ML estimates for possibly hypothetical materials (not calculations).

monoclinic MnNi<sub>4</sub>Al (1 0 0) surface in C2/m, no. 12
functional: an ML model of the study of adsorption in HSE06 (starting from r2SCAN's structures)
oxygen adsorption energy calculated with the HSE06 hybrid functional: -0.31 eV